{"formula": "rhombohedral KNdS2(10-14)/hexagonal MoTe2(0001) interface", "xc": "ML-r²SCAN+rVV10 with HSE06 band edges", "remark": "4f levels left out", "ΔEv (KNdS2 relative to MoTe2) [eV]": -0.43}
{"formula": "Fm-3m CdO(100) on Fm-3m KI(100)", "xc": "ML-r²SCAN+rVV10 with HSE06 band edges", "ΔEv (CdO relative to KI) [eV]": 0.68}
{"formula": "F-43m CdSe(110) on R-3m MgB9N(10-11)", "xc": "ML-r²SCAN+rVV10 with HSE06 band edges", "ΔEv (CdSe relative to MgB9N) [eV]": -0.67}
{"formula": "hexagonal InN(11-20)/tetragonal RbAlF4(001) interface", "xc": "ML-r²SCAN+rVV10 with HSE06 band edges", "ΔEv (InN relative to RbAlF4) [eV]": 2.45}
{"formula": "tetragonal AlInP2(100) [zincblende (110)]/orthorhombic Ta3N5(001) interface", "xc": "ML-r²SCAN+rVV10 with HSE06 band edges", "ΔEv (AlInP2 relative to Ta3N5) [eV]": 0.99}
{"formula": "orthorhombic MoO3(100)/orthorhombic SrBi2Ta2O9(100) interface", "xc": "ML-r²SCAN+rVV10 with HSE06 band edges", "ΔEv (MoO3 relative to SrBi2Ta2O9) [eV]": -1.29}
{"formula": "P63mc AlN(11-20) on I-42d CuGaSe2(110)", "xc": "ML-r²SCAN+rVV10 with HSE06 band edges", "ΔEv (AlN relative to CuGaSe2) [eV]": -2.02}
{"formula": "tetragonal K2PdCl4(100)/kesterite Cu2ZnSnS4(001) interface, coincidence cell 3", "xc": "ML-r²SCAN+rVV10 with HSE06 band edges", "ΔEv (K2PdCl4 relative to Cu2ZnSnS4) [eV]": -1.79}
{"formula": "Fm-3m NaCl(100) on P21/c La2Si2O7(001)", "xc": "ML-r²SCAN+rVV10 with HSE06 band edges", "ΔEv (NaCl relative to La2Si2O7) [eV]": -0.17}
{"formula": "tetragonal Bi2O2Te(101)/rhombohedral In6WO12(12-3-1) interface, coincidence cell 2", "xc": "ML-r²SCAN+rVV10 with HSE06 band edges", "ΔEv (Bi2O2Te relative to In6WO12) [eV]": 3.01}
{"formula": "orthorhombic YCuS2(100)/cubic K2O(110) interface", "xc": "ML-r²SCAN+rVV10 with HSE06 band edges", "ΔEv (YCuS2 relative to K2O) [eV]": 0.20}
{"formula": "trigonal La2O2S(0001)/cubic GaN(111)A interface", "xc": "ML-r²SCAN+rVV10 with HSE06 band edges", "ΔEv (La2O2S relative to GaN) [eV]": -0.48}